amorphous Si0.38W0.34B0.28O2.2 | ML-r²SCAN+rVV10 (remark: a learned potential made the glass) | Young's modulus of elasticity 39.1 GPa
amorphous Na0.38Al0.23Zr0.21Nb0.18O1.405 | ML-r²SCAN+rVV10 (remark: a learned potential made the glass) | Young's modulus of elasticity 75 GPa
amorphous La45Lu30Ge25 oxide | ML-r²SCAN+rVV10 (remark: a learned potential made the glass) | Young's modulus of elasticity 87 GPa
amorphous Al0.45Ti0.4Zr0.1Bi0.05O1.75 | ML-r²SCAN+rVV10 (remark: a learned potential made the glass) | Young's modulus of elasticity 134 GPa